Output of a DFT surrogate for known or invented materials

ML-r²SCAN+rVV10 run on monoclinic La2Hf3O9 (C2/m), (001)-oriented surface, from the bulk band edges finished: ionization potential (IP) = 6.01 eV
ML-r2SCAN run on Ta (Fm-3m), (111) surface finished: S adsorption energy (r2SCAN) = -3.68 eV
ML-r²SCAN+rVV10 with HSE06 band edges run on Cu3NbS4(100)/Na2Se(111) heterointerface finished: ΔEv (Cu3NbS4 relative to Na2Se) = -0.41 eV
ML-HSE06 run on orthorhombic CaYCuS3 (Cmcm), (010)-oriented surface, from the bulk band edges finished: ionization potential (IP) = 3.96 eV
ML-r2SCAN run on orthorhombic YPtAg2 (Cmcm), (001)-oriented surface finished: work function = 4.04 eV
ML-r²SCAN+rVV10 run on tetragonal Cs2PtI2Br4 (I4/mmm) finished: predicted energy band gap = 0.86 eV
ML-HSE06 run on triclinic CuMg2(AsO4)2 (P-1), (011)-oriented surface, from the bulk band edges finished: ionization potential (IP) = 8.49 eV
ML-r²SCAN+rVV10 with HSE06 band edges run on Ti(0001) on Li3PO4(010) (lithiophosphate structure) finished: electron Schottky barrier = 2.95 eV
ML-r²SCAN+rVV10 with HSE06 band edges run on film of As(0001) on TlSbTe2(0001) (remark: this method failed a lab check) finished: electron Schottky barrier = 0.13 eV
ML-r²SCAN and HSE06 run on monoclinic Mg2Ga2O5 (P2) finished: static dielectric constant κ = 10.0
ML-r2SCAN run on tetragonal AgCoMn2S4 (I-42m) finished: E_form = -0.73 eV/atom
ML-r²SCAN+rVV10 run on amorphous Sb60Ga15Te25 (remark: a learned potential made the glass) finished: mass density ρm = 5.94 g/cm^3
ML-HSE06 run on Gd(HF)(BF4)2F (P21/m) finished: predicted energy band gap = 9.48 eV
ML-r²SCAN+rVV10 with HSE06 band edges run on PbBr2(001)/InGaAs2(100) [zincblende (110)] heterointerface finished: ΔEv (PbBr2 relative to InGaAs2) = -2.24 eV
an ML model of a dielectric-dependent hybrid + spin-orbit coupling run on PbZrO3/SrHfO3 on LaLuO3(001) (remark: this method failed a lab check) finished: ΔEc (SrHfO3 relative to PbZrO3) = 1.84 eV
an ML model of the study of adsorption in HSE06+D4 (starting from r²SCAN's structures) run on tetragonal Mn4Mo15Pd (P4/mmm), (113)-oriented surface finished: adsorption energy of sulfur from HSE06 with the D4 dispersion correction = -3.24 eV
ML-r²SCAN, quasi-harmonic to first order run on tetragonal Ga2NiBe (P4/nmm) finished: r2SCAN-calculated average linear thermal expansivity at T = 300 K = 16.2 ×10⁻⁶ K⁻¹
ML-r²SCAN+rVV10 run on monoclinic Ba2Sc2Te5 (C2) (remark: without LO-TO splitting) finished: top zone-centre optical mode = 242 cm⁻¹
an ML model of a dielectric-dependent hybrid + spin-orbit coupling run on interface of La0.5Y0.5Ga0.25Sc0.75O3 with LaInO3 on a (001) Sr0.5Pb0.5Sn0.5Ti0.5O3 substrate (remark: this method failed a lab check) finished: ΔEv (La0.5Y0.5Ga0.25Sc0.75O3 relative to LaInO3) = -0.21 eV
ML-r2SCAN run on cubic CoNiGa2 (Fm-3m) finished: bulk modulus K = 176 GPa
ML-r2SCAN run on rhombohedral Ba2GaAl (R3m), (01-12)-oriented surface finished: specific surface energy = 0.44 J m-2
ML-r²SCAN+rVV10 with HSE06 band edges run on IrAs3(110)/Sn2S3(101) heterointerface finished: ΔEv (IrAs3 relative to Sn2S3) = 0.99 eV
ML-r²SCAN+rVV10 with HSE06 band edges run on P21/c Pb2O3(10-1) on Ia-3 Pr2O3(110) (remark: 4f levels left out) finished: ΔEv (Pb2O3 relative to Pr2O3) = 0.41 eV
ML-r2SCAN run on tetragonal Cs3Na9Mo2O12 (P4/nbm), (221)-oriented surface finished: ionization potential (IP) = 2.87 eV
ML-HSE06 run on rhombohedral Ba2Mn7O16 (R-3) (remark: without LO-TO splitting) finished: top zone-centre optical mode = 758 cm⁻¹
ML-r²SCAN+U run on tetragonal CdBa2F6 (P4_2/mnm) finished: electron band mass = 0.60 m₀
ML-r2SCAN run on Co-Si-Cu-B metallic glass (9 at.% Si, 7 at.% Cu and 6 at.% B, balance Co) (remark: a learned potential made the glass) finished: mass density ρm = 8.33 g/cm^3
ML-PBEsol run on tetragonal Zn3InN3 (I4/mmm), neutral Zn vacancy, in the zinc-rich limit finished: formation energy = 1.68 eV
ML-r²SCAN+rVV10 run on Mg4TeS3 (P4/nmm) finished: predicted energy band gap = 1.61 eV
an ML model of the study of a defect (r²SCAN+rVV10, against HSE06's band edges) run on tetragonal HgBeTe2 (P-4m2), H in an interstitial position (remark: further charges may be stable) finished: formation energy of the defect with the Fermi level at mid-gap, under growth conditions that favour it = 1.78 eV
ML-r2SCAN run on amorphous SiO2–HfO2 dielectric stack incorporating a layer of Nb–Pr–O with cation fractions of 75% Nb and 25% Pr (remark: a learned potential made the glass; this method failed a lab check; the HfO2 is largely crystalline) finished: gate threshold voltage shift = -0.256 V
ML-G0W0 with spin-orbit coupling run on monoclinic Mg2Si2TeP3 (C2) finished: predicted energy band gap = 2.08 eV